Surrogate-model predictions

crystal; space group; case; method; remark; result
4H-SiC; P63mc; La on Si's site next to Sc on Si's site; estimated HSE06; shallow levels aren't counted; -1/-2 level below the conduction band minimum 1.64 eV
silicon; -; interstitial Na beside a Mn_i interstitial; ML-HSE06; -; E_B (neutral) 0.35 eV
monoclinic ZrO2; P21/c; nearest-neighbor pair of a Zr_i interstitial and substitutional C on the Zr sublattice; ML-predicted HSE06; shallow levels aren't counted; ε(0/-2) referenced to the valence band edge 4.28 eV
GaP; -; O_int carrying total charge -2, zinc-blende; ML-HSE06; -; migration barrier 1.78 eV
Hf0.5Zr0.5O2 in hafnia's polar orthorhombic form, with Hf and Zr in alternate (001) planes; -; 1NN complex of Al at a site normally held by Hf with Fe substituting for Hf; ML-HSE06; shallow levels aren't counted; ε(-4/-5) referenced to the valence band edge 5.47 eV
α-quartz SiO2; -; As on Si's site next to interstitial K; estimated HSE06; -; binding energy (attraction positive) for As_Si(0) + K_i(+1) → As_Si–K_i(+1) 0.41 eV
wurtzite AlN; P63mc; La on the Al sublattice next to a vacancy on the N sublattice; ML-estimated HSE06; shallow levels aren't counted; +3/+2 transition level relative to the CBM (downward) 4.44 eV
hexagonal La2O3; -; C_La-C_La pair; ML-predicted HSE06; -; pair binding energy at total charge -6 1.44 eV
monoclinic HfO2; -; complex of F at an interstitial site and interstitial Ni at nearest-neighbour separation; ML-predicted HSE06; shallow levels aren't counted; -2/-3 thermodynamic level (from VBM) 5.6 eV
Si3N4; P63/m; S(i) in the +1 charge state, β-phase; surrogate HSE06; -; migration enthalpy 0.77 eV
α-Al2O3; R-3c; Na_Al-O_i complex; estimated HSE06; shallow levels aren't counted; transition level below conduction band (-1/-2) 5.74 eV
Y2O3; -; interstitial F atoms with charge +1, bixbyite; ML-HSE06; -; energy barrier for diffusion (excluding formation) 2.45 eV